Machine-learning estimates, not calculations

compound; functional; remark; work of separation [J m-2]
Y₃Ge₅ (011) [Fdd2] deposited on platinum diphosphide (100) [Pa-3]; surrogate r²SCAN+rVV10; this method failed a lab check: work of separation; 1.91
Nb₃Se₄ (10-10) [P6₃/m] deposited on zirconium ditelluride (0001) [P-3m1]; surrogate r²SCAN+rVV10; -; 0.85
I4/mcm Ta2Ni(211) on Fm-3m NbN(100); surrogate r²SCAN+rVV10; -; 3.39
platinum (110) [Fm-3m] deposited on BaPd (010) [Cmcm]; surrogate r²SCAN+rVV10; -; 2.47
yttrium nitride (100) [Fm-3m] deposited on lead telluride (100) [Fm-3m]; surrogate r²SCAN+rVV10; -; 0.6
LaPd₃ (100) [Pm-3m] deposited on BaAg₅ (10-10) [P6/mmm]; surrogate r²SCAN+rVV10; -; 2.31
Pnnm NiSb2(010) on P4/mmm MnIr(110); surrogate r²SCAN+rVV10; -; 2.63
lithium (110) [Im-3m] deposited on potassium hexachlorostannate (110) [Fm-3m]; surrogate r²SCAN+rVV10; this method failed a lab check: work of separation; 2.15
Fm-3m SrS(100) on F-43m SiC(110); surrogate r²SCAN+rVV10; -; 0.71
YCu₅ (10-10) [P6/mmm] deposited on scandium nitride (100) [Fm-3m]; surrogate r²SCAN+rVV10; this method failed a lab check: work of separation; 1.79
rubidium azide (001) [I4/mcm] deposited on magnesium oxide (100) [Fm-3m]; surrogate r²SCAN+rVV10; -; 0.42
ruthenium aluminide (110) deposited on hafnium germanate (112) (scheelite type); surrogate r²SCAN+rVV10; this method failed a lab check: a work of adhesion's change between two substrates; 2.23
CuAu (001) [P4/mmm] deposited on RbLaSe₂ (0001) [R-3m]; surrogate r²SCAN+rVV10; this method failed a lab check: work of separation; 0.34
I-42d ZnSiAs2(110) on P6222 CrSi2(10-10); surrogate r²SCAN+rVV10; -; 1.79
SrNiF₆ (10-10) [R-3m] deposited on gold(III) oxide (100) [Fdd2]; surrogate r²SCAN+rVV10; -; 0.39
Pd₃Te₂ (010) [Cmcm] deposited on calcium (100) [Fm-3m]; surrogate r²SCAN+rVV10; -; 2.73
hafnium (0001) [P6₃/mmc] deposited on aluminum arsenide (111)A [F-43m]; surrogate r²SCAN+rVV10; this method failed a lab check: work of separation; 2.51
zirconium dihydride (101) [I4/mmm] deposited on indium monotelluride (100) [Fm-3m]; surrogate r²SCAN+rVV10; -; 1.03
zinc gallate (100) [Fd-3m] deposited on lithium chloride (100) [Fm-3m]; surrogate r²SCAN+rVV10; -; 0.78
tantalum dioxide (101) [P4₂/mnm] deposited on La₄Ti₃O₁₂ (0001) [R-3]; surrogate r²SCAN+rVV10; this method failed a lab check: work of separation; 1.43
NbIr (100) [P4/mmm] deposited on tungsten disulfide (0001) [P6₃/mmc]; surrogate r²SCAN+rVV10; this method failed a lab check: work of separation; 1.73
TiAlN₂ (001) [P4/mmm] [rock salt (100)] deposited on platinum diphosphide (100) [Pa-3]; surrogate r²SCAN+rVV10; this method failed a lab check: work of separation; 2.96
hafnium digermanide (021) [Cmcm] deposited on thorium mononitride (100) [Fm-3m]; surrogate r²SCAN+rVV10; -; 1.97
YCu₅ (11-21) [P6/mmm] deposited on Nb₄N₅ (100) [I4/m]; surrogate r²SCAN+rVV10; -; 2.31